Ag5 Cl2 S4 V1 in Amm2
functional: ML-r2SCAN + SOC
valence-band spin splitting: 1.0 meV

O3 Sn2 in Pnma
functional: ML-r2SCAN + SOC
valence-band spin splitting: 0.0 meV

Rb2LiNaSe2 in Pnnm
functional: ML-r2SCAN + SOC
valence-band spin splitting: 0.0 meV

Cu1 Sb1 Se4 Zn2 in I-42m
functional: ML-r2SCAN + SOC
valence-band spin splitting: 21.5 meV